Formula & Symmetry & Method & Result \\
\hline
C14H20N2O2S & P21 & ML-HSE06 & electronic dielectric constant 2.63 \\
Hf3Zr2Zn10O20 & P4122 & ML-B3LYP & electronic dielectric constant 3.82 \\
As(OTl)$_{3}$ & P2$_{1}$2$_{1}$2$_{1}$ & ML-r2SCAN & electronic dielectric constant 6.08 \\
Sc$_{3}$Cu$_{4}$SbF$_{20}$ & P1 & ML-r2SCAN and HSE06 & electronic dielectric constant 2.45 \\
C$_{4}$H$_{6}$FN$_{3}$Zn & I-42d & ML-r2SCAN and r2SCAN+rVV10 & electronic dielectric constant 2.56 \\
H12C9S3N2O5 & P21/c & ML-HSE06 & electronic dielectric constant 2.95 \\
magnesium metastannate (MgSnO$_{3}$) & Cm & ML-r2SCAN & optical dielectric constant calculated with r2SCAN 3.54 \\
Dy$_{4}$Mg$_{2}$Sc$_{2}$ZnS$_{12}$ & Pm & ML-HSE06 & electronic dielectric constant 6.09 \\
Na2Cu5Si4O14 & P-1 & ML-HSE06 & electronic dielectric constant 3.01 \\
Li7MgSi8O7N9 & P1 & ML-HSE06 & electronic dielectric constant 3.23 \\
K4Na2BiSb & P-6m2 & ML-r2SCAN and r2SCAN+rVV10 & electronic dielectric constant 6.73 \\
Ca$_{2}$IrF$_{8}$ & C2/m & ML-HSE06 & electronic dielectric constant 2.30 \\
Y$_{3}$Gd$_{5}$O$_{12}$ & Ia-3d & ML-HSE06+D3 & electronic dielectric constant 3.69 \\
Pb$_{2}$BaVO$_{6}$ & P4mm & ML-HSE06, on the structure from r2SCAN+U & ion-clamped dielectric constant from the HSE06 hybrid functional 5.10 \\
K$_{4}$TeO$_{5}$ & P-1 & ML-r2SCAN & optical dielectric constant calculated with r2SCAN 2.80 \\
Sr$_{2}$CoCuOs$_{2}$O$_{12}$ & R3m & ML-HSE06 & electronic dielectric constant 6.53 \\
InMoOF$_{2}$ & P4/mmm & ML-HSE06 & electronic dielectric constant 5.16 \\
LiMgAl$_{3}$P$_{4}$ & Pmn2$_{1}$ & ML-r2SCAN & electronic dielectric constant 6.87 \\
Lu$_{4}$P$_{6}$ON$_{12}$ & I-43m & ML-HSE06 & electronic dielectric constant 4.51 \\
Cd$_{2}$Te$_{3}$WO$_{12}$ & Pmn2$_{1}$ & ML-r2SCAN+U and HSE06 & electronic dielectric constant 4.34 \\
Mn$_{2}$ZnP$_{2}$ & Cmc2$_{1}$ & ML-r2SCAN and r2SCAN+rVV10 & electronic dielectric constant 14.3 \\
HgZnSn$_{2}$P$_{4}$ & I-4 & ML-r2SCAN and HSE06 & electronic dielectric constant 11.1 \\
InPoSbOF8 & #57 & ML-r2SCAN & electronic dielectric constant 2.87 \\
Tm$_{2}$GeO$_{5}$ & Pnma & ML-r2SCAN & electronic dielectric constant 3.82 \\